Learned estimates of DFT results:

| Compound | Space group | Case | Theory | Ionization energy [eV] |
|---|---|---|---|---|
| O₆Sn₂Te (1̄21) surface | No. 2 | from the bulk band edges | ML-HSE06 | 7.41 |